Values estimated by a neural network for possibly hypothetical materials:

ML-r2SCAN+rVV10 run on bilayer Nb2CS2 (remark: this method failed a lab check) finished: work of separation = 0.384 J/m²